Estimates, from a fitted model

Each compound, then its ML-estimated elastic modulus [GPa]
In2Te4Se11, 34.2
TiC0.74N0.26, 485
K3CrS3, 28.6
Tl2S0.87Se0.13, 20.7
Lu0.1Y0.9, 63
Zn0.01Ga0.99Sb0.95Te0.05, 77
Dy2SrFe2S7, 74
orthorhombic NbFe2B4 (No. 71), 416
Hf0.6Nb0.4B2, 552
Cr0.12Fe1.88N0.721C0.159, 208
TaNi, 213
Nd2C2O7, 109
cubic FePdSb (No. 216), 88
Sc1.2As0.8O3, 106
Ge3NiP4, 127
LaAgSn, 88
CrC2, 285
TaSi1.94C0.06, 363
Cu2Ga0.07Si0.93Se3, 62
KRbMn2O5, 84
CaCeN2, 166
Ni0.16Au0.84, 99
LaN2, 165
Cr2Lu2C3, 221
Zr2CO, 303
Lu0.828La0.072Fe6Sn6, 155
AlBPt, 167
Ti0.2W0.8C, 572
B4N, 488
Mg2.99Y0.01Sb1.73Bi0.27, 39.6
Nb0.82V0.18C, 483
rhombohedral SiB4 (tetraboron silicide) (No. 166), 329